NbIr/β-Ga2O3(100) Schottky junction / ML-r²SCAN with HSE06 band edges (remark: this method failed a lab check) / electron barrier 0.3 eV
TiCr2/AlSb(110) Schottky junction / ML-r²SCAN with HSE06 band edges (remark: this method failed a lab check) / electron barrier 0.8 eV
TaC/ZnSe(001) Schottky junction / ML-r²SCAN with HSE06 band edges (remark: this method failed a lab check) / electron barrier 0.9 eV
Au5Sn on AlN(0001) / ML-r²SCAN with HSE06 band edges (remark: this method failed a lab check) / electron barrier 2.4 eV
Ta2B/3C-SiC(110) Schottky junction / ML-r²SCAN with HSE06 band edges (remark: this method failed a lab check) / electron barrier 0.5 eV
GdB2 on AlGaN2(0001) / ML-r²SCAN with HSE06 band edges (remark: this method failed a lab check; 4f levels left out) / electron barrier 1.0 eV
Pd2B/BP(110) Schottky junction / ML-r²SCAN with HSE06 band edges (remark: this method failed a lab check) / electron barrier 1.3 eV
PdTe2/AlN(0001) Schottky junction / ML-r²SCAN with HSE06 band edges (remark: this method failed a lab check) / electron barrier 1.9 eV
PdCu3/Ge(111) Schottky junction / ML-r²SCAN with HSE06 band edges (remark: this method failed a lab check) / electron barrier 0.6 eV
Er2Pt/ZnO(0001) Schottky junction / ML-r²SCAN with HSE06 band edges (remark: this method failed a lab check; 4f levels left out) / electron barrier -0.3 eV
Er5Si3 on Si(001), with segregated Te / ML-r²SCAN with HSE06 band edges (remark: this method failed a lab check; 4f levels left out) / electron barrier 0.2 eV
Mo2C on Si(110), with segregated P / ML-r²SCAN with HSE06 band edges (remark: this method failed a lab check) / electron barrier 0.3 eV
Ta2Co/diamond(110) Schottky junction / ML-r²SCAN with HSE06 band edges (remark: this method failed a lab check) / electron barrier 4.3 eV
La/α-Ga2O3(11-20) Schottky junction / ML-r²SCAN with HSE06 band edges (remark: this method failed a lab check) / electron barrier 0.2 eV
Nb2AlC/AlN(10-10) Schottky junction / ML-r²SCAN with HSE06 band edges (remark: this method failed a lab check) / electron barrier 2.6 eV
V2AlC/ZnO(0001) Schottky junction / ML-r²SCAN with HSE06 band edges (remark: this method failed a lab check) / electron barrier -0.6 eV
Zr2Rh/6H-SiC(0001) Schottky junction / ML-r²SCAN with HSE06 band edges (remark: this method failed a lab check) / electron barrier 0.9 eV
LaSe/Ga2AsSb(110) Schottky junction / ML-r²SCAN with HSE06 band edges (remark: this method failed a lab check) / electron barrier 0.2 eV
Au3Cu/InGaAs2(001) Schottky junction / ML-r²SCAN with HSE06 band edges (remark: this method failed a lab check) / electron barrier 0.1 eV
YS/AlGaN2(000-1) Schottky junction / ML-r²SCAN with HSE06 band edges (remark: this method failed a lab check) / electron barrier 1.4 eV
WNi4/GaN(000-1) Schottky junction / ML-r²SCAN with HSE06 band edges (remark: this method failed a lab check) / electron barrier 1.3 eV
Os on 6H-SiC(0001) / ML-r²SCAN with HSE06 band edges (remark: this method failed a lab check) / electron barrier 1.9 eV
Cu on β-Ga2O3(010) / ML-r²SCAN with HSE06 band edges (remark: this method failed a lab check) / electron barrier 1.2 eV
ScPt/β-Ga2O3(100) Schottky junction / ML-r²SCAN with HSE06 band edges (remark: this method failed a lab check) / electron barrier 0.1 eV